# A fitted model's guesses for known or invented materials (not first-principles results)

ML-r²SCAN+rVV10 run on amorphous Ge–Te–Se (48 at.% Ge, 3 at.% Te and 49 at.% Se) (remark: a learned potential made the glass) finished: modulus of elasticity = 28.1 GPa
ML-DFT-r2SCAN run on Co2Si on Si(111), with segregated La finished: interfacial energy = 0.08 J/m2
ML-DFT-r2SCAN run on orthorhombic tungsten diphosphide, (100)-oriented surface finished: surface energy = 1.95 J/m2
ML-DFT-HSE06 run on Mg4Be3CdTe4Se4 (P-4m2, No. 115), nitrogen substituting for selenium (N(Se)) (remark: further charges may be stable) finished: E(+/0) - E_VBM = 0.06 eV
ML-DFT-HSE06 run on Sb5O7Cl (C2/m, No. 12) finished: estimated band gap = 3.70 eV
ML-r²SCAN+rVV10 run on Ru(11-20) contact to 1L SnS2 finished: work of adhesion W_adh for rigid separation = 7.41 J/m2
an ML model of the study of a defect (r²SCAN, against HSE06's band edges) run on ordered Zr0.75Ti0.25O2 (I-42m, No. 121), interstitial hydrogen atom (H(i)) (remark: further charges may be stable) finished: mid-gap defect formation energy in the most favourable chemical-potential limit = 0.72 eV
ML-r²SCAN+rVV10 with HSE06 band edges run on SrSe(100) [Fm-3m] contacted by Nb(110) [Im-3m] (remark: this method failed a lab check) finished: ΦBn = 0.24 eV
ML-DFT-r2SCAN run on La2Mg4Zr3Ag3Ir6 (P4/mmm, No. 123) finished: r2SCAN plasma frequency = 3.31 eV
ML-r²SCAN with HSE06 band edges run on Cu2HgTiSe4 (Pmn21, No. 31), vacancy on the selenium sublattice (V(Se)), at the defect's most favorable μ limit (remark: further charges may be stable) finished: defect formation energy E^f for a mid-gap Fermi level = 1.70 eV
ML-DFT-r2SCAN run on Y8Mg6As7N7 (P-4m2) finished: formation energy = -1.35 eV per atom
ML-DD-RSH-CAM run on AcMgAgP2 (P3m1), O on P's site (remark: further charges may be stable) finished: E(0/−) - E_VBM = 1.26 eV
ML-r²SCAN with HSE06's shift run on amorphous Ta–Ge–As (30 at.% Ta, 45 at.% Ge and 25 at.% As) (remark: a learned potential made the glass; this method failed a lab check) finished: estimated Tauc bandgap Eg = 1.71 eV
ML-r²SCAN+rVV10, quasi-harmonic to first order run on Bi6MoO12 (R-3) finished: r²SCAN orientation-averaged coefficient of linear thermal expansion at room temperature = 10.5 10⁻⁶/K
ML-DFT-r2SCAN run on titanium oxynitrate (P31, No. 144), (10-10)-oriented surface finished: E_vac − E_VBM = 8.59 eV
ML-DFT-r2SCAN run on NaK2ScV2O8 (P-3m1, No. 164) finished: r2SCAN high-frequency relative permittivity = 3.35